Estimated by a model fitted to DFT

We ran estimated HSE06 on the Ba_Al-C_O pair in θ-Al2O3 (remark: shallow levels aren't counted) and found that its +4/+3 thermodynamic level (from VBM) is 0.63 eV.